Machine-learning estimates, not calculations

ML-r2SCAN+rVV10 gives TiRe(100) with a TiAl₃(112) overlayer a work of separation of 4.56 J/m².

ML-r2SCAN+rVV10 gives Fd-3m ZnAl2O4(110) on P-4m2 InGaSb2(100) [zincblende (110)] a work of separation of 0.58 J/m².

ML-r2SCAN+rVV10 gives ZrSiO₄(100) with a Cu₂SnTe₃(010) overlayer (remark: this method failed a lab check: work of separation) a work of separation of 0.52 J/m².

ML-r2SCAN+rVV10 predicts that cubic C(111) with a CaCN₂(11-20) overlayer has a work of separation of 1.16 J/m².

ML-r2SCAN+rVV10 gives AlPO₄(10-10) with a MgPdF₆(01-12) overlayer a work of separation of 1 J/m².

ML-r2SCAN+rVV10 predicts that ThSe(100) with a hexagonal Co(0001) overlayer has a work of separation of 2.71 J/m².

ML-r2SCAN+rVV10 predicts that Fe(100) with a PdTe(10-10) overlayer has a work of separation of 2.25 J/m².

ML-r2SCAN+rVV10 gives Sn(100) with an YSb(100) overlayer a work of separation of 0.81 J/m².

ML-r2SCAN+rVV10 predicts that Cmcm ZrSi2(010) on I-42d CuAlS2(110) (remark: this method failed a lab check: work of separation) has a work of separation of 1.89 J/m².

ML-r2SCAN+rVV10 predicts that BaSiO₃(001) with a Rb₂O(111) overlayer has a work of separation of 0.48 J/m².

ML-r2SCAN+rVV10 gives V(110) with a Ru₅Si₃(010) overlayer a work of separation of 5.24 J/m².

ML-r2SCAN+rVV10 predicts that MgTi₂O₅(001) with a TaO₂(100) overlayer (remark: this method failed a lab check: work of separation) has a work of separation of 1.9 J/m².